ML-r2SCAN with HSE06's shift predicts that melt-quenched amorphous Hf12As39Sb14S35 (at.%) (remark: a learned potential made the glass; this method failed a lab check) has a predicted Tauc gap of 1.16 eV.
ML-r2SCAN gives NbH2 on Ga2AsSb(001) an interface energy of 1.02 J/m².
ML-r2SCAN gives PdCr2C2 (Fddd) a predicted band gap of 0.00 eV.
ML-r2SCAN predicts that the (110) surface of Cu2Si3O8 (C2/m) (from the bulk band edges) has an ionization energy of 7.01 eV.
ML-DD-r2SCANH with spin-orbit coupling predicts that Sc2CdTe4 (Fdd2) has a predicted band gap of 1.02 eV.
ML-r2SCAN+rVV10 gives GaPHCl (P-3m1) an energy of formation of -0.61 eV/atom.
ML-HSE06 predicts that AgFe(SO4)2 (C2/m) has a predicted band gap of 2.64 eV.
ML-r2SCAN+U+rVV10 gives the (100) surface of SrMnO3 (Pnma) a surface energy of 1.46 J/m2.
an ML model of a dielectric-dependent hybrid with spin–orbit coupling gives a β-Al0.75In0.25GaO3/β-Al0.75Ga1.25O3 heterostructure grown on β-Al0.75Ga1.25O3(010) (remark: this method failed a lab check) an electron barrier from the first layer into the second of 0.32 eV.
ML-r2SCAN predicts that RbIn3Pb (Cmcm) has an energy of formation of -0.22 eV/atom.
ML-r2SCAN+D4 predicts that the (10-1) surface of LaHgO2F (P21/m) has a surface energy of 0.50 J/m2.
ML-r2SCAN predicts that the (10-2) surface of Mg3MnAu6 (P21/m) has a work function of 4.32 eV.
ML-HSE06 with spin–orbit coupling predicts that an In0.5Al0.375Ga0.125As0.125P0.875/AlAs heterostructure grown on Ge(110) (remark: this method failed a lab check) has an electron barrier from the first layer into the second of -0.11 eV.
ML-r2SCAN+rVV10 gives melt-quenched amorphous Zr0.38Hf0.24Sr0.23Si0.15O1.64N0.09 (remark: a learned potential made the glass) a Young's modulus of 101 GPa.
ML-r2SCAN+rVV10 gives Sr2MgO2I2 (I4/mmm) a shear modulus of 25.2 GPa.
ML-r2SCAN+rVV10 with HSE06 band edges gives the P21 HfZrO4 (001) [ferroelectric hafnia (100)]/I-42d SiO2 (100) interface a valence offset (film less substrate) of 1.03 eV.
an ML model of the study of adsorption in HSE06+D4 (starting from r2SCAN's structures) gives the (010) surface of Tm2SnNb2O8 (Cm) an adsorption energy of OH by HSE06+D4 of -1.44 eV.
ML-PBEsol with spin–orbit coupling predicts that MoRh3 (P63/mmc) has a phonon-limited resistivity at 300 K of 20.4 μΩ cm.
ML-r2SCAN+rVV10 predicts that PbBi8Ge7Se20 (P3m1) has an energy of formation of -0.34 eV/atom.
ML-HSE06 predicts that Ga5Ge2 (R3m) has a predicted band gap of 0.00 eV.
ML-r2SCAN+rVV10 gives the (100) surface of USe5S6N2H2 (C2/c) an ionization energy of 5.39 eV.
ML-HSE06 predicts that CaSeO3 (Pnma) has an electronic permittivity of 3.20.
ML-r2SCAN gives a film of crystalline W3ZrN4 on a-HfO2 (remark: a learned potential made the glass) a unrelaxed work of separation of 1.50 J/m².
ML-r2SCAN+rVV10 predicts that Os(0001) on Sr-ended SrSnO3(010) (orthorhombic perovskite structure) (remark: this method failed a lab check) has a work of separation of 0.91 J/m².